Surrogate-model predictions

* Pnnm CrB4(101) on I4/mcm Ir3Si(110): ML-r2SCAN+rVV10 work of separation (WoS) 4.91 J/m²
* F-43m AgI(110) on P-43m Cu3TaSe4(110): ML-r2SCAN+rVV10 work of separation (WoS) 0.53 J/m²
* film of hexagonal Cr₂AlC(0001) on tetragonal InGaAs₂(100) [zincblende (110)]: ML-r2SCAN+rVV10 (remark: this method failed a lab check: work of separation) work of separation (WoS) 2.93 J/m²
* film of tetragonal TiAl(001) on orthorhombic P₂O₅(100): ML-r2SCAN+rVV10 (remark: this method failed a lab check: work of separation) work of separation (WoS) 0.73 J/m²
* film of tetragonal ZnCN₂(110) on tetragonal Cu₂ZnGeSe₄(101): ML-r2SCAN+rVV10 work of separation (WoS) 0.84 J/m²
* film of orthorhombic ScGe(001) on orthorhombic IrGe(011): ML-r2SCAN+rVV10 work of separation (WoS) 2.67 J/m²
* film of trigonal ZrTe₂(0001) on rhombohedral KErTe₂(0001): ML-r2SCAN+rVV10 (remark: this method failed a lab check: work of separation) work of separation (WoS) 0.28 J/m²
* film of tetragonal YSi₂(103) on cubic Co₂MnSi(211): ML-r2SCAN+rVV10 work of separation (WoS) 3.22 J/m²
* film of fcc Pd(111) on tetragonal Ti₅Te₄(110): ML-r2SCAN+rVV10 work of separation (WoS) 2.55 J/m²
* film of bcc Nb(110) on orthorhombic Ag₃Sn(100): ML-r2SCAN+rVV10 work of separation (WoS) 3.16 J/m²
* film of orthorhombic Mg₂SiO₄(101) on ilmenite-type CaSnO₃(011̄2): ML-r2SCAN+rVV10 work of separation (WoS) 2.29 J/m²
* film of orthorhombic YGe₃(010) on cubic CaS(100): ML-r2SCAN+rVV10 (remark: this method failed a lab check: work of separation) work of separation (WoS) 1.48 J/m²
* film of orthorhombic NiGe(001) on proustite Ag₃AsS₃(112̄0): ML-r2SCAN+rVV10 (remark: this method failed a lab check: work of separation) work of separation (WoS) 1.19 J/m²
* film of perovskite GdScO₃(100) on rhombohedral KErTe₂(101̄4): ML-r2SCAN+rVV10 work of separation (WoS) 0.81 J/m²
* Cmcm CrB(021) on P4/mbm Nb3B2(110): ML-r2SCAN+rVV10 work of separation (WoS) 6.33 J/m²
* film of orthorhombic YSi(111) on tetragonal ZnSiAs₂(100): ML-r2SCAN+rVV10 (remark: this method failed a lab check: work of separation) work of separation (WoS) 1.13 J/m²
* film of hexagonal Ho(101̄1) on hexagonal LaCu₂(101̄1): ML-r2SCAN+rVV10 work of separation (WoS) 2.34 J/m²
* film of tetragonal Ti₅Si₄(001) on bcc Na(100): ML-r2SCAN+rVV10 work of separation (WoS) 1.23 J/m²
* film of cubic Cu₃Au(110) on orthorhombic Pd₂B(101): ML-r2SCAN+rVV10 work of separation (WoS) 2.8 J/m²
* film of hexagonal Co(101̄1) on hexagonal LaBr₃(101̄0): ML-r2SCAN+rVV10 (remark: this method failed a lab check: work of separation) work of separation (WoS) 0.5 J/m²
* film of tetragonal Pt₃Ge(211) on hexagonal Dy(0001): ML-r2SCAN+rVV10 work of separation (WoS) 4.19 J/m²
* Cmcm VB(010) on P6222 NbGe2(0001): ML-r2SCAN+rVV10 work of separation (WoS) 4.45 J/m²
* P42/mnm IrO2(100) on P63/mmc Co(10-11): ML-r2SCAN+rVV10 work of separation (WoS) 3.39 J/m²
* C2/c Pd5B2(201) on Im-3m Li(110): ML-r2SCAN+rVV10 work of separation (WoS) 2.69 J/m²